Surrogate-model predictions for real and hypothetical materials (not first-principles results):

AgNb(PO4)2 [C2/m] by ML-r²SCAN → high-frequency dielectric constant ε∞ 3.4
CaMg2Sc2O6 [Cmcm] by ML-r²SCAN → high-frequency dielectric constant ε∞ 3.8
Sr2Bi2Se2S3 [C2/m] by ML-r²SCAN → r2SCAN high-frequency relative permittivity 8
AgCa2InTe4 [I-42m] by ML-r2SCAN+rVV10 and PBEsol+U → high-frequency dielectric constant ε∞ 6.7
Au2GeMoO6 [P-1] by ML-HSE06 → high-frequency dielectric constant ε∞ 5.7
LuF3 [P-3m1] by ML-r²SCAN → r2SCAN high-frequency relative permittivity 2.6
Bi2ZnO6 [P-1] by ML-r²SCAN → r2SCAN high-frequency relative permittivity 6.5
LaDyO3 [C2/c] by ML-r²SCAN → high-frequency dielectric constant ε∞ 4.0